# Estimates from a network trained on simulations for real and hypothetical materials

[ML-HSE06+SOC] Zn0.875Mg0.125S0.0625Te0.9375/Al0.125Ga0.875As0.0625Sb0.9375 on GaSb(110) (remark: this method failed a lab check): valence band offset (Zn0.875Mg0.125S0.0625Te0.9375 relative to Al0.125Ga0.875As0.0625Sb0.9375) = -0.85 eV
[ML-HSE06] CuP10 [P-1, #2], germanium substitutional on phosphorus (GeP) (remark: further charges may be stable): (+1/0) CTL above the VBM = 0.12 eV